Machine-learning estimates, not calculations

1. Si-ended V3Si (111) covered by Mg (0001): ML-estimated r2SCAN+rVV10 (remark: this method has passed no lab check, and failed one on pairs that react) work of separation W_sep 2 J/m^2
2. Ti9Se2 (010) (Pbam) grown on TaAs2 (20-1) (C2/m): ML-estimated r2SCAN+rVV10 work of separation W_sep 2.4 J/m^2
3. Nb2AlC (0001) (P63/mmc) grown on V (111) (Im-3m): ML-estimated r2SCAN+rVV10 work of separation W_sep 4.5 J/m^2
4. Cr3Si (100) (Pm-3n) grown on CrO2 (101) (P42/mnm): ML-estimated r2SCAN+rVV10 work of separation W_sep 3.1 J/m^2
5. P63/mmc Pt2B(10-10) on Fm-3m YB12(111): ML-estimated r2SCAN+rVV10 work of separation W_sep 3.7 J/m^2
6. P63/mmc Be(10-10) on P-6m2 WC(10-10): ML-estimated r2SCAN+rVV10 work of separation W_sep 3.8 J/m^2
7. TaSe3 (10-1) (P21/m) grown on KNdS2 (0001) (R-3m): ML-estimated r2SCAN+rVV10 (remark: this method failed a lab check: work of separation) work of separation W_sep 0.4 J/m^2
8. Co (0001) (P63/mmc) grown on GaO2H (100) (Pnma): ML-estimated r2SCAN+rVV10 (remark: this method failed a lab check: work of separation) work of separation W_sep 0.8 J/m^2
9. Pnma SrCaSi(001) on Imm2 SrSi6N8(010): ML-estimated r2SCAN+rVV10 work of separation W_sep 1.8 J/m^2
10. TiGe2 (111) (Fddd) grown on LaCuOS (001) (P4/nmm): ML-estimated r2SCAN+rVV10 (remark: this method failed a lab check: work of separation) work of separation W_sep 1.7 J/m^2
11. ZnPdF6 (01-12) (R-3) grown on BaSb2O6 (10-11) (P-31m): ML-estimated r2SCAN+rVV10 work of separation W_sep 0.6 J/m^2
12. Ni3B (010) (Pnma) grown on MoO2 (100) (P42/mnm): ML-estimated r2SCAN+rVV10 work of separation W_sep 2.1 J/m^2